Machine-learning estimates, not calculations

orthorhombic ScAlN2(110) [wurtzite (10-10)] deposited on trigonal Li2ZrF6(10-10) / surrogate r2SCAN+rVV10 / interfacial work of separation 1.24 J/m2
Au(001) on CoSi(001) (FeSi structure) / surrogate r2SCAN+rVV10 (remark: this method has passed no lab check, and failed one on pairs that react) / interfacial work of separation 2.53 J/m2
cubic ScAuSn(100) deposited on hexagonal BN(0001) / surrogate r2SCAN+rVV10 / interfacial work of separation 0.35 J/m2
cubic Ca(100) deposited on monoclinic Ni3Sn4(20-1) / surrogate r2SCAN+rVV10 / interfacial work of separation 2.1 J/m2